Estimates, from a fitted model

# ML-estimated formation enthalpy [eV/atom]; ML-estimated thermal conductivity k [W/(m K)]
V9C, -0.17 17.4
MgSn2, -0.14 29.6
LaSi2Rh2, -1.1 19.1
LuSn3, -0.46 27.7
Eu4Au2Cl9, -2.2 0.79
MnK4NO4, -1.4 1.21
Mg5Ni2, -0.11 46.5
Li13As4N10Cl3, -0.76 3.16